Machine-learning estimates for real and hypothetical materials (not calculations)

Ca2MnF6 [P42/mnm, #136]
functional: ML-r²SCAN+U
CBM effective mass: 0.60 m_0

Bi3In5O12 [Ia-3d, #230]
functional: ML-r²SCANh
remark: without LO-TO splitting
maximum zone-center phonon frequency (no LO-TO splitting): 666 cm^-1

Ta8MoPd16Rh7 [P4/mmm, #123]
functional: ML-r²SCAN
bulk modulus B: 241 GPa

interface between Ag(001) and YAlO3(001)
functional: ML-r²SCAN+rVV10
remark: this method failed a lab check
work of separation: 0.90 J m-2

amorphous Si72Sr21Al7 oxide
functional: ML-r²SCAN
remark: a learned potential made the glass
dielectric constant κ (static): 6.19

InTaF6 [P2/c, #13], (111) facet
functional: ML-r²SCAN
E_vac − E_VBM: 7.26 eV

cubic ZrO2(111) grown on rhombohedral Y6WO12(01-12)
functional: ML-r²SCAN+rVV10 with HSE06 band edges
valence band offset (ZrO2 relative to Y6WO12): -0.23 eV

Cu3Fe4(PO4)6 [P-1, #2]
functional: ML-r²SCAN+U and HSE06
low-frequency dielectric constant: 9.3